Surrogate-model predictions

formula & space group & system & functional & remark & result \\
\hline
wurtzite GaN & - & N vacancy next to interstitial Cu & surrogate HSE06 & shallow levels aren't counted & E(+1/0) − E_VBM 2.36 eV \\
ZB GaAs & - & Fe on Ga's site next to Zn on Ga's site & ML-HSE06 & shallow levels aren't counted & 0/-1 charge-state transition energy above the VBM 0.16 eV \\
diamond & - & complex of a Te_C substitution and a Fe atom at an interstitial site & surrogate HSE06 & shallow levels aren't counted & +3/+2 thermodynamic level (from VBM) 1.05 eV \\
Hf0.5Zr0.5O2 in hafnia's polar orthorhombic form, with Hf and Zr in alternate (001) planes & - & one Ga atom in place of a host Hf atom as a nearest neighbour of the Zn_Hf substitutional defect & estimated HSE06 & shallow levels aren't counted & E(+2/+1) − E_VBM 0.36 eV \\
β-SiC & - & complex of interstitial Cu and interstitial Mn & surrogate HSE06 & shallow levels aren't counted & (+3/+2) level measured from the valence band maximum 0.39 eV \\
orthorhombic Si2N2O & - & Li_Si-Te_N complex & ML-HSE06 & shallow levels aren't counted & ε(+1/0) − E_V 1.8 eV \\
HfSiO4 & I41/amd & nearest-neighbour pair of an interstitial H atom and the In-on-Hf substitution & ML-predicted HSE06 & shallow levels aren't counted & +1/0 level, VBM-referenced 0.05 eV \\
monoclinic HfO2 & - & Al_Hf substitution next to nickel at a hafnium site & ML-predicted HSE06 & shallow levels aren't counted & transition level above valence band (-3/-4) 5.3 eV \\
α-quartz SiO2 & - & Al_Si-O_i complex & ML-predicted HSE06 & shallow levels aren't counted & +2/+1 thermodynamic level (from VBM) 0.24 eV \\
BN & F-43m & nearest-neighbor pair of a Zr atom occupying a B site and substitutional C on the N sublattice & surrogate HSE06 & shallow levels aren't counted & ε(0/-1) above the valence band maximum 5.63 eV \\
InGaZnO4 & P2/m & As on O's site next to Re on In's site, an ordered alloy & ML-predicted HSE06 & shallow levels aren't counted & transition level above valence band (+1/0) 2.51 eV \\
β-Ga2O3 & - & Re_Ga-Sn_Ga pair & ML-HSE06 & shallow levels aren't counted & position of the +3/+2 level above the VBM 2.18 eV \\